Approximate values: calculated results with some random noise added.

Note on ML BiOI in contact with Tl(0001): ideal work of separation (unrelaxed) with approximate r2SCAN+rVV10 is about 0.6 J/m^2.
Property: metastable (2-/3-) charge transition level above the VBM; system: a defect pair of a F dopant on an O site and a vacancy on the O sublattice (FO–VO) in ZrHfO4 (Pc, alloy with ordered site occupancy); approximate PBE0 value: about 5.72 eV.
If you need the p-type Schottky barrier height for Ta2C on AlGaN2(10-10) (remark: this method failed its lab check), approximate r2SCAN with HSE06 band edges gives 2.37 eV.
Q: What is the approximate DFT-r2SCAN ΔG_seg (bulk → GB) for I in Ag at 850 K? A: about -0.72 eV.
Next is a defect pair of C in an interstitial position and N in an interstitial position (C_i–N_i) in diamond cubic Si, where approximate DFT-HSE06 puts the association energy for neutral pair from neutral constituents (positive = bound) at 3.7 eV.
System: Cu-vacancy-assisted migration of Cu-site In in fcc Cu; functional: approximate DFT-r2SCAN; diffusion activation energy Q: 1.80 eV.
The table lists the approximate r2SCAN+rVV10 with HSE06 band edges CBO (LaOBr relative to BiTeI) for LaOBr on BiTeI as about 2.66 eV.
The table lists the approximate DFT-r2SCAN shift of the VBO and CBO (In0.5Ga0.5As − InP) for Al incorporated on Ga or In sites at the In0.5Ga0.5As/InP(001) heterojunction interface (0.72 × 10¹⁴ atoms per square centimeter) as 0.00 eV.
Applied to the KTa0.75Nb0.25O3/NaNbO3 interface, strained to SrTiO3 (001) (remark: this method failed a lab check: barrier for electrons), approximate dielectric-dependent hybrid + SOC gives the CBO (NaNbO3 relative to KTa0.75Nb0.25O3) as 0.11 eV.
Entry for zinc-blende AlSb(100)/PbFCl-type BaHCl(001): approximate r2SCAN+rVV10 with HSE06 band edges CBO (AlSb relative to BaHCl) = about -0.6 eV.
With exchange and correlation described by approximate DFT-r2SCAN, the segregation energy E_seg from the Al0.25Ga0.75N interior for Se substituting for N at the Al0.25Ga0.75N/GaN(0001) heterointerface (2.85 × 10¹⁴ atoms per square centimeter) is about -0.17 eV.
Density functional theory with approximate DFT-r2SCAN puts the VBO (In0.5Al0.5As relative to In0.5Ga0.5As) for the interface between In0.5Al0.5As and the In0.5Ga0.5As(001) substrate at -0.4 eV.
If you need the association energy for (Mg_Al–Mg_Al)[1-] from Mg_Al[1-] + Mg_Al[0] (positive = bound) for Mg on Al's site next to Mg on Al's site in wurtzite AlN (P63mc), approximate DFT-HSE06 gives -0.11 eV.
Evaluating the upper-bound migration energy Em parallel to the (2 0 -1) plane for migration of the He interstitial in θ-Al2O3 (charge state 0) with approximate DFT-r2SCAN gives about 1.53 eV.
In the approximate DFT-HSE06 description of Si on C's site next to interstitial O in 4H-SiC (P63mc), the metastable (1-/2-) charge transition level below the CBM is 0.99 eV.
For reference, the approximate DFT-r2SCAN E(d = 4.52 Å) − E(nearest pair) for q = 0 (lowest found) for a defect pair of a Mg dopant on a Ti site and a vacancy on the O sublattice (MgTi–VO) in rutile (TiO2) (remark: sensitive to the host's soft mode) is 0.09 eV.
Note that the approximate DFT-HSE06 association energy for neutral pair from neutral constituents (positive = bound) for a defect pair of a substitutional Se impurity and a substitutional Te impurity (SeSi–TeSi) in diamond cubic Si (Fd-3m) is about 1.3 eV.
